At the ML-r²SCAN+rVV10 with HSE06 band edges level, a Li interstitial in BeZnSe2 in R3m, no. 160 (defect formation energy minimized over growth conditions) (remark: further charges may be stable) shows a formation energy for EF in the middle of the band gap of 1.01 eV.
According to ML-r²SCAN+rVV10 with HSE06 band edges, phosphorene monolayer contacted by CoSi2(110) (remark: this method failed a lab check) has a Schottky barrier height for electrons of 0.58 eV.